Na (100)/Th (111) stack
functional: ML-r2SCAN+rVV10
remark: this method failed a lab check
ideal work of separation: 0.8 J/m2

I4/mmm SrGa4(101) on P3121 GaPO4(0001)
functional: ML-r2SCAN+rVV10
remark: this method failed a lab check
ideal work of separation: 2.3 J/m2